Task: estimate the ML-r2SCAN meta-GGA result for Sr2Ru3O10 (strontium ruthenium oxide) (space group P1) (remark: without LO-TO splitting).
Answer: highest zone-center phonon 774 cm-1

Task: estimate the ML model of the study of adsorption in HSE06+D4 (starting from r²SCAN's structures) result for a (100)-oriented surface of AuIrGe (gold iridium germanide) (space group Pnma).
Answer: adsorption energy of OH by HSE06+D4 0.60 eV

Q: What does ML-r2SCAN meta-GGA give for ZnSO4·H2O (space group C2/c) (at 300 K)?
A: The isotopically pure lattice thermal conductivity is 2.22 W/(m K).

Q: What does ML-r²SCAN+rVV10 give for P63/mmc ZrNi3(10-10) on P4/nmm LaOBr(001) (remark: this method failed a lab check)?
A: The work of separation is 0.67 J/m².